rhombohedral Sr3SnSeS3 (R3m, #160) by ML-r²SCAN with spin–orbit coupling => k-linear spin-splitting coefficient of the valence band 0.2226 eV Å
monoclinic C5H7AgO2 (P21/c, #14) by ML-r²SCAN with spin–orbit coupling => k-linear spin-splitting coefficient of the valence band 0.0000 eV Å
Ca2GeSe2S2 (Ama2) by ML-r²SCAN with spin–orbit coupling => k-linear spin-splitting coefficient of the valence band 0.1131 eV Å
monoclinic AlGa6BO12 (Cm, #8) by ML-r²SCAN with spin–orbit coupling => k-linear spin-splitting coefficient of the valence band 0.0406 eV Å
cubic GaPF6 (Ia-3, #206) by ML-r²SCAN with spin–orbit coupling => k-linear spin-splitting coefficient of the valence band 0.0000 eV Å
Pd2O(SO4) (P-1) by ML-r²SCAN with spin–orbit coupling => k-linear spin-splitting coefficient of the valence band 0.0000 eV Å
rhombohedral KYH4 (R-3m, #166) by ML-r²SCAN with spin–orbit coupling => k-linear spin-splitting coefficient of the valence band 0.0000 eV Å
monoclinic CdGa2I8 (C2/m, #12) by ML-r²SCAN with spin–orbit coupling => k-linear spin-splitting coefficient of the valence band 0.0000 eV Å